Crystal; Space group; Theory; Resistivity–mean free path product along the worst axis [×10⁻¹⁶ Ω m²]
YZn2Ti; R-3m, No. 166; ML-r2SCAN meta-GGA; 46.8
Cu3As2S2; R-3m, No. 166; ML-r2SCAN meta-GGA; 25.7
Au7FeAl2; I4/mmm, No. 139; ML-r2SCAN meta-GGA; 18.0
Sn14Pt21Au; R32; ML-r2SCAN meta-GGA; 37.0
Pd4Au3Pb; P4/mmm, No. 123; ML-r2SCAN meta-GGA; 18.3
Ba4IrGa3; Pmm2, No. 25; ML-r2SCAN meta-GGA; 67
CuAuSi4; R-3m, No. 166; ML-r2SCAN meta-GGA; 25.7
Y3RuIn3; C2/m, No. 12; ML-r2SCAN meta-GGA; 61